Estimates, from a fitted model

Table. ML-estimated polycrystalline bulk modulus [GPa].
Ti2AlC0.35N0.65 is 160
MnAlNi (P63/mmc) is 100
AlBRe is 260
BaCoSi3 is 79
LiGdF4 is 78
F is 4.0
Fe2.31Ge0.69O4 is 170
Ta2Si (P42/mnm) is 220
Li2Gd2Te5C2O22 is 74
C6I2N2O5 is 11
Ga4SiC4 is 150
EuP2Ru is 90
Ni2PClO4 is 80
Na4Ge24 is 58
La2Ti2S7 is 70
GdPd2.25Ni0.75B0.44 is 140
Cu0.97Mn1.03O2 is 110
CdSiSb2 is 56
K4CrBr2O10 is 25
Nd0.01Mg2.99Sb2 is 38
LuO(OH) is 110
Ba2MnNbO6 is 140
Ba2NiO2Cu2Ge2 is 74
SiAgPRhAu is 130